# Machine-learning estimates for possibly hypothetical materials (not first-principles results)

Within ML-r²SCAN with hybrid band edges, an amorphous Si0.6Tb0.4O1.8/4H-SiC stack (remark: a learned potential made the glass; this method failed a lab check; 4f levels left out) is found to have a conduction band lineup (insulator measured from the semiconductor) of 1.86 eV.
The (111) surface of Ta3TeC (space group Pm-3m) was studied in ML-r2SCAN meta-GGA, where its γ_surf equals 0.77 J m-2.
Ba0.61Ti0.23H0.16 glass (mass density 2.542 g cm⁻³) was studied in ML-r²SCAN+rVV10 (remark: a learned potential made the glass), where its formation energy equals 0.03 eV/atom.
A Dy-on-Au antisite defect in Dy3AuGeSe7 (space group P6_3) (in the growth regime where the defect forms most readily) was studied in ML-r²SCAN with HSE06 band edges (remark: further charges may be stable), where its ΔH_f (E_F = E_VBM + E_g/2) equals 2.09 eV.